Neural-network predictions for known or invented materials:

crystal & symmetry & system & method & result \\
\hline
SrMg$_2$OS$_2$ & Cmc2$_1$ & - & ML-r²SCAN+rVV10 & average lattice thermal conductivity κ$_L$ at 300 K without isotope scattering (Boltzmann transport equation, r2SCAN) 4.7 W m⁻¹ K⁻¹ \\
ZnCd$_2$HgMg$_4$Sb$_{16}$ & P1 & - & ML-r²SCAN+rVV10 & average lattice thermal conductivity κ$_L$ at 300 K without isotope scattering (Boltzmann transport equation, r2SCAN) 1.22 W m⁻¹ K⁻¹ \\
BeGeP$_2$ & P2$_1$/c & - & ML-r²SCAN+rVV10 & average lattice thermal conductivity κ$_L$ at 300 K without isotope scattering (Boltzmann transport equation, r2SCAN) 46 W m⁻¹ K⁻¹ \\
Cu2InGaS4 & I-42m & at 300 K & ML-r²SCAN & lattice thermal conductivity without isotope scattering 8.8 W m⁻¹ K⁻¹ \\
BeZnI$_4$ & Pnna & - & ML-r²SCAN+rVV10 & average lattice thermal conductivity κ$_L$ at 300 K without isotope scattering (Boltzmann transport equation, r2SCAN) 0.55 W m⁻¹ K⁻¹ \\
FeBr$_2$·4H$_2$O & P2$_1$/c & T/K = 300 & ML-r²SCAN+U & lattice thermal conductivity without isotope scattering 1.27 W m⁻¹ K⁻¹ \\
La2InGaO6 & P21/c & - & ML-r²SCAN & average lattice thermal conductivity κ$_L$ at 300 K without isotope scattering (Boltzmann transport equation, r2SCAN) 4.1 W m⁻¹ K⁻¹ \\
PrSn$_{2}$F$_{11}$ & Ibam & at T = 300 K & ML-r²SCAN & lattice thermal conductivity without isotope scattering 1.23 W m⁻¹ K⁻¹ \\
BaPoO3 & Pnma & temperature: 300 & ML-r²SCAN & average lattice thermal conductivity κ$_L$ at 300 K without isotope scattering (Boltzmann transport equation, r2SCAN) 1.38 W m⁻¹ K⁻¹ \\
PtIn31Te16Se32 & Cm & temperature: 300 & ML-r²SCAN+rVV10 & average lattice thermal conductivity κ$_L$ at 300 K without isotope scattering (Boltzmann transport equation, r2SCAN) 0.82 W m⁻¹ K⁻¹ \\
SmLaO$_2$Po & I4mm & temperature: 300 & ML-r²SCAN & average lattice thermal conductivity κ$_L$ at 300 K without isotope scattering (Boltzmann transport equation, r2SCAN) 5.1 W m⁻¹ K⁻¹ \\
Au$_{16}$CaBa$_7$Se$_{32}$ & I422 & T/K = 300 & ML-r²SCAN+rVV10 & lattice thermal conductivity without isotope scattering 0.92 W m⁻¹ K⁻¹ \\
Cs$_3$SiH$_7$RhW & P2$_1$3 & T/K = 300 & ML-r²SCAN & lattice thermal conductivity without isotope scattering 0.96 W m⁻¹ K⁻¹ \\
Si3N4 & P-6 & temperature: 300 & ML-r²SCAN & average lattice thermal conductivity κ$_L$ at 300 K without isotope scattering (Boltzmann transport equation, r2SCAN) 189 W m⁻¹ K⁻¹ \\
SrBaK$_4$O$_4$ & P$\bar{3}$m1 & T/K = 300 & ML-r²SCAN & lattice thermal conductivity without isotope scattering 2.08 W m⁻¹ K⁻¹ \\
Co$_3$Ta$_3$Sb$_4$ & I$\bar{4}$3d & T/K = 300 & ML-r²SCAN+rVV10 & lattice thermal conductivity without isotope scattering 4.4 W m⁻¹ K⁻¹ \\
V$_3$Nb$_{12}$Na$_{12}$Fr$_4$SbO$_{48}$ & Cm & T/K = 300 & ML-r²SCAN & lattice thermal conductivity without isotope scattering 1.31 W m⁻¹ K⁻¹ \\
CaBAsO$_5$ & C2/m & - & ML-r²SCAN & average lattice thermal conductivity κ$_L$ at 300 K without isotope scattering (Boltzmann transport equation, r2SCAN) 5.0 W m⁻¹ K⁻¹ \\
Be$_2$HfBa$_3$Sb$_2$O$_{12}$ & P$\bar{3}$1m & - & ML-r²SCAN & average lattice thermal conductivity κ$_L$ at 300 K without isotope scattering (Boltzmann transport equation, r2SCAN) 4.4 W m⁻¹ K⁻¹ \\
InCrBTe$_3$S$_3$ & Aea2 & - & ML-r²SCAN & average lattice thermal conductivity κ$_L$ at 300 K without isotope scattering (Boltzmann transport equation, r2SCAN) 1.93 W m⁻¹ K⁻¹ \\
Ta$_2$SnO$_6$ & P4$_2$/mnm & T/K = 300 & ML-r²SCAN+U & lattice thermal conductivity without isotope scattering 2.76 W m⁻¹ K⁻¹ \\
CdCl & P63/mmc & temperature: 300 & ML-r²SCAN+rVV10 & average lattice thermal conductivity κ$_L$ at 300 K without isotope scattering (Boltzmann transport equation, r2SCAN) 1.74 W m⁻¹ K⁻¹ \\
C2H3AgN3O4Re & P-1 & at 300 K & ML-r²SCAN & lattice thermal conductivity without isotope scattering 0.91 W m⁻¹ K⁻¹ \\
Ba2MgBe2Zn3H16 & P2/m & - & ML-r²SCAN & average lattice thermal conductivity κ$_L$ at 300 K without isotope scattering (Boltzmann transport equation, r2SCAN) 1.56 W m⁻¹ K⁻¹ \\
Y$_2$CS & P6$_3$/mmc & T/K = 300 & ML-r²SCAN & lattice thermal conductivity without isotope scattering 11.1 W m⁻¹ K⁻¹ \\
Mn$_2$HgSb$_2$PdSe$_8$ & P3 & T/K = 300 & ML-r²SCAN & lattice thermal conductivity without isotope scattering 0.69 W m⁻¹ K⁻¹ \\
PdO2 & Pbca & at 300 K & ML-r²SCAN+rVV10 & lattice thermal conductivity without isotope scattering 70 W m⁻¹ K⁻¹ \\
weberite-type TaDy$_3$O$_7$ & C222$_1$ & T/K = 300 & ML-r²SCAN & lattice thermal conductivity without isotope scattering 2.60 W m⁻¹ K⁻¹ \\
AlNbO4 & I-4m2 & temperature: 300 & ML-r²SCAN & average lattice thermal conductivity κ$_L$ at 300 K without isotope scattering (Boltzmann transport equation, r2SCAN) 16.8 W m⁻¹ K⁻¹ \\
Hg$_7$Sn$_7$Ag$_{14}$Ga$_2$Se$_3$S$_{28}$ & I$\bar{4}$2m & T/K = 300 & ML-r²SCAN & lattice thermal conductivity without isotope scattering 0.313 W m⁻¹ K⁻¹ \\
AlCaI$_5$ & C2/c & T/K = 300 & ML-r²SCAN & lattice thermal conductivity without isotope scattering 0.35 W m⁻¹ K⁻¹ \\
Ba2Li3CaFe3N6 & P-1 & temperature: 300 & ML-r²SCAN+rVV10 & average lattice thermal conductivity κ$_L$ at 300 K without isotope scattering (Boltzmann transport equation, r2SCAN) 4.1 W m⁻¹ K⁻¹ \\